SrThCl6 (space group Pmma) / ML-r2SCAN+rVV10 / vibrational free energy (100 K): 24.3 meV/atom
C2H4S8O2Zn (space group C2/c, No. 15) / ML-r2SCAN+rVV10 / vibrational free energy (100 K): 118.7 meV/atom